Calculated results with some random noise added

| compound | space group | case | method | binding energy (attraction positive) for N_O(+2) + Y_Hf(-1) → N_O–Y_Hf(+1) [eV] |
|---|---|---|---|---|
| HfO2 | Pca21 | Y on the Hf sublattice with the N_O substitutional defect as its nearest neighbour | approximate HSE06 | -0.14 |